Estimated by a model fitted to DFT

ML-predicted r2SCAN+rVV10 run on P6/mmm ZrB2(0001)/I4_1/a SrMoO4(001) (remark: this method failed a lab check: work of separation) finished: work of separation W_sep = 2.16 J/m^2
ML-predicted r2SCAN+rVV10 run on I4/mcm Ni2B(211)/Pmmn RuB2(001) finished: work of separation W_sep = 3.82 J/m^2
ML-predicted r2SCAN+rVV10 run on Im-3m Li(100) on Pnma Ir2Si(100) finished: work of separation W_sep = 3.33 J/m^2
ML-predicted r2SCAN+rVV10 run on P6/mmm YGa2(0001)/Pm-3m ScPt3(111) finished: work of separation W_sep = 3.43 J/m^2
ML-predicted r2SCAN+rVV10 run on Pm-3m Ti3AlC(100) on P63/mmc LaSeF(10-14) (remark: this method failed a lab check: work of separation) finished: work of separation W_sep = 1.69 J/m^2
ML-predicted r2SCAN+rVV10 run on Ccce AuSn4(110)/Fm-3m ZrC(100) finished: work of separation W_sep = 1.71 J/m^2
ML-predicted r2SCAN+rVV10 run on Pm-3m Pd3Sn(100) on P21/c Ca3WO6(001) (remark: this method failed a lab check: work of separation) finished: work of separation W_sep = 1.35 J/m^2
ML-predicted r2SCAN+rVV10 run on P6_3/mmc Ru(0001)/C2/m CuAl(10-1) finished: work of separation W_sep = 4.11 J/m^2
ML-predicted r2SCAN+rVV10 run on I4/mmm In(110) on F-43m ZnSe(110) (remark: this method failed a lab check: work of separation) finished: work of separation W_sep = 0.61 J/m^2
ML-predicted r2SCAN+rVV10 run on Ccce AuSn4(001)/Pmmn Cu3Al(100) finished: work of separation W_sep = 1.68 J/m^2
ML-predicted r2SCAN+rVV10 run on Pnma BaH2(001)/Pmn2_1 Cu2MgSiSe4(010) finished: work of separation W_sep = 1.04 J/m^2
ML-predicted r2SCAN+rVV10 run on P6_3/mmc La(0001)/Pnma NiSi(001) finished: work of separation W_sep = 3.04 J/m^2
ML-predicted r2SCAN+rVV10 run on Pm-3m SmRh(111)/P6_3mc ZnS(0001)A [4H polytype] (remark: this method failed a lab check: work of separation) finished: work of separation W_sep = 2.17 J/m^2
ML-predicted r2SCAN+rVV10 run on P6_3/mcm Mn5Ge3(10-10)/Cc Cu2SiS3(010) (remark: this method failed a lab check: work of separation) finished: work of separation W_sep = 1.25 J/m^2
ML-predicted r2SCAN+rVV10 run on P4_2/mnm ZnSb2O6(100)/Pm-3m Ca3PN(100) finished: work of separation W_sep = 2.06 J/m^2
ML-predicted r2SCAN+rVV10 run on Fm-3m Be2C(111)/R-3 La4Ti3O12(0001) finished: work of separation W_sep = 1.68 J/m^2
ML-predicted r2SCAN+rVV10 run on C2/m TiO(20-1)/I-42d CdSnAs2(110) (remark: this method failed a lab check: work of separation) finished: work of separation W_sep = 1.76 J/m^2
ML-predicted r2SCAN+rVV10 run on R-3m RbDyS2(11-20)/R-3m KErS2(0001) finished: work of separation W_sep = 0.48 J/m^2
ML-predicted r2SCAN+rVV10 run on C2/m Nb6C5(021)/Fm-3m Ag(110) finished: work of separation W_sep = 2.26 J/m^2
ML-predicted r2SCAN+rVV10 run on Fm-3m ZrB12(111) on P-31c Ti6O(0001) finished: work of separation W_sep = 8.55 J/m^2
ML-predicted r2SCAN+rVV10 run on Fm-3m Rb2TeCl6(110) on P42/mnm MnF2(110) finished: work of separation W_sep = 0.38 J/m^2
ML-predicted r2SCAN+rVV10 run on Al(111) on V2C(110) (ζ-Fe2N structure) (remark: this method has passed no lab check, and failed one on pairs that react) finished: work of separation W_sep = 3.86 J/m^2
ML-predicted r2SCAN+rVV10 run on Fm-3m Co(111)/P6_3/mmc GaS(0001) (remark: this method failed a lab check: work of separation) finished: work of separation W_sep = 0.75 J/m^2
ML-predicted r2SCAN+rVV10 run on I4/mcm CoSn2(101) on P4/mbm V3B2(110) finished: work of separation W_sep = 3.66 J/m^2